Estimates, from a fitted model

Columns: ML-estimated static permittivity; ML-estimated Young's modulus [GPa]; ML-estimated forbidden gap [eV]
Zn₂Eu₃Sb₃O₁₄ 14.2, 178, 3.2
Zn₀.₉Cu₀.₁C₂O₄ 5.8, 62, 3.3
Ba₂SrTi₃O₉ 555, 204, 3.4
rhombohedral Ga₁.₂Al₀.₈O₃ [R-3c, #167] 12.5, 334, 6.3
Cs₆CuGe₆S₁₆ 7.3, 21.6, 2.2
barium gadolinium tantalate 38.5, 183, 4.6
WSeO6 19.1, 79, 3.4
orthorhombic LaB₀.₄Rh₀.₆O₃ [Pnma, #62] 16.2, 146, 1.9
InCl3 6.4, 20.0, 5.1
Ba0.64Eu0.36ZrO3 34.9, 208, 2.7
CaTe₂Al₂O₈ 8.9, 80, 4.6
ZnNb₂(H₄O₃)₆ 7.1, 36.0, 4.7
ZnSi₂H₆W₂O₁₄ 7.0, 74, 4.3
KTa₀.₀₇Nb₀.₉₃O₃ 219, 172, 3.2
Ge₄Rb₁₀O₁₃ 7.4, 40.5, 4.6
Na₂V₂GeO₈ 9.3, 83, 2.8
Ca₉Ge₆Pb₃Se₂S₂₂ 17.0, 52, 2.4
SmTaTiS₆ 45.2, 72, 0.72
PrMn4B3O10 12.1, 127, 4.0
ordered Ba₀.₅Sr₀.₅WO₄ 9.5, 81, 4.8
Zn0.1Mg0.9CO3 7.3, 150, 6.6
Ag2MnO3 13.4, 79, 1.2
EuBa2As2 19.6, 51, 0.9
Bi₀.₇La₀.₃VO₄ 27.7, 88, 2.6
Pb2ZnCl6 20.6, 27.2, 4.3
SmGeBiO₅ 25.5, 121, 3.5
CuTeMoO6 14.5, 72, 2.6
NdSnTaO₆ 22.2, 192, 4.0
LiFe₃SiCl₃O₄ 7.6, 69, 3.1
Sr₂CdSi₂O₇ 9.2, 115, 5.4
BaNaInO₃ 16.3, 107, 3.5
CdHo₂CuO₅ 14.9, 150, 2.3